# Output of a DFT surrogate for possibly hypothetical materials

ML-HSE run on Rb2CoRhH6 (#4) finished: predicted band gap = 2.27 eV